V3Si5Se8S2 (space group C2/m) by ML-DFT (r2SCAN) => volume scaling exponent of the magnetic moment 0.3
Ti3MnC2As2 (space group P3m1, #156) by ML-DFT (r2SCAN) => volume scaling exponent of the magnetic moment 1.5
SrCo$_2$(PO$_4$)$_2$ (space group P$\bar{1}$) by ML-r²SCAN+U => volume scaling exponent of the magnetic moment 0.0
V$_4$O$_3$F$_5$ (space group P2$_1$/c) by ML-r²SCAN+U => volume scaling exponent of the magnetic moment 0.1
NiPtTaO$_6$ (space group P4$_2$nm) by ML-r²SCAN+U => volume scaling exponent of the magnetic moment 0.5
AcZr$_2$VO$_7$ (space group P3m1) by ML-r²SCAN+U => volume scaling exponent of the magnetic moment 0.2
HfMnGe2 (space group Pbam) by ML-DFT (r2SCAN) => volume scaling exponent of the magnetic moment 1.6
Ta3MnRu4 (space group Pmmm) by ML-DFT (r2SCAN) => volume scaling exponent of the magnetic moment 0.6
Y$_2$NiO$_3$F$_2$ (space group Cccm) by ML-r²SCAN+U => volume scaling exponent of the magnetic moment 0.0
Na2Ni5Mo4O16Cl4 (space group P-1) by ML-r²SCAN+U => volume scaling exponent of the magnetic moment 0.0
TiCoSi (space group Pnma) by ML-DFT (r2SCAN) => volume scaling exponent of the magnetic moment 3.4
CaMnBi$_2$O$_6$ (space group C2/c) by ML-r²SCAN+U => volume scaling exponent of the magnetic moment 0.3
Cu$_2$Se$_2$O$_5$F$_2$ (space group P$\bar{4}$) by ML-DFT (r2SCAN) => volume scaling exponent of the magnetic moment 0.1
VCrIn$_6$Ga$_2$Ag$_2$F$_{18}$ (space group Cm) by ML-r²SCAN+U => volume scaling exponent of the magnetic moment 0.0
ZnGa14Cu12Rh5 (space group I4mm) by ML-DFT (r2SCAN) => volume scaling exponent of the magnetic moment 2.0
Ba4Sr2Mg3Ru3O15 (space group P4/mmm) by ML-DFT (r2SCAN) => volume scaling exponent of the magnetic moment 0.3